Na2CuInF8 in P-1 by ML-DFT (r2SCAN) -> mass per unit volume 3.94 g/cm³
tetragonal ZrRhAl5 in P4/mmm, #123 by ML-DFT (r2SCAN) -> mass per unit volume 4.67 g/cm³
orthorhombic P3SiN in Cmcm, #63 by ML-DFT (r2SCAN) -> mass per unit volume 2.70 g/cm³
rhombohedral Na3GaNp3O8 in R-3m, #166 by ML-DFT (r2SCAN) -> mass per unit volume 7.23 g/cm³
orthorhombic In4Al2Ca3O11 in P21212, #18 by ML-hybrid DFT (HSE06) -> mass per unit volume 5.04 g/cm³
monoclinic Rb5Br2Cl3 in C2/m, #12 by ML-r2SCAN+rVV10 -> mass per unit volume 3.08 g/cm³
triclinic V13Os2 in P-1, #2 by ML-DFT (r2SCAN) -> mass per unit volume 8.66 g/cm³
rhombohedral Be3Se9B36C in R3m, #160 by ML-DFT (r2SCAN) -> mass per unit volume 3.70 g/cm³
orthorhombic Y3FeAl4 in Immm, #71 by ML-DFT (r2SCAN) -> mass per unit volume 4.17 g/cm³
BaLaAuTeSe2 in Cmcm by ML-r2SCAN+rVV10 -> mass per unit volume 6.84 g/cm³
tetragonal TiNi15V4 in P4/mmm, #123 by ML-DFT (r2SCAN) -> mass per unit volume 8.59 g/cm³
triclinic RhB3Te3 in P1, #1 by ML-DFT (r2SCAN) -> mass per unit volume 6.07 g/cm³
orthorhombic diplatinum silicide (Pt2Si) in Cmcm, #63 by ML-DFT (r2SCAN) -> mass per unit volume 15.5 g/cm³
orthorhombic SrGeOTe in Pbcm, #57 by ML-r2SCAN+rVV10 -> mass per unit volume 5.13 g/cm³
orthorhombic CuGaTiSe3 in Cmcm, #63 by ML-r2SCAN+D4 -> mass per unit volume 5.59 g/cm³
rhombohedral Na3Cs3W2O6F6 in R-3, #148 by ML-DFT (r2SCAN) -> mass per unit volume 5.13 g/cm³
Rh2RuTe6 in Pnnm by ML-r2SCAN+rVV10 -> mass per unit volume 8.46 g/cm³
tetragonal CrSi2O5 in P-4n2, #118 by ML-r2SCAN+U -> mass per unit volume 2.94 g/cm³
orthorhombic Cu2Fe2GeSi in Pmc21, #26 by ML-DFT (r2SCAN) -> mass per unit volume 7.68 g/cm³
hexagonal Ba3NbN3Cl2 in P63cm, #185 by ML-DFT (r2SCAN) -> mass per unit volume 4.84 g/cm³
monoclinic Mo7CS16 in Cm, #8 by ML-DFT (r2SCAN) -> mass per unit volume 4.30 g/cm³
triclinic Hf48Si15As in P1, #1 by ML-DFT (r2SCAN) -> mass per unit volume 12.0 g/cm³
hexagonal CaSn2Te3 in P63/mmc, #194 by ML-r2SCAN+rVV10 -> mass per unit volume 5.62 g/cm³
monoclinic V3Te2 in C2/m, #12 by ML-r2SCAN+rVV10 -> mass per unit volume 6.66 g/cm³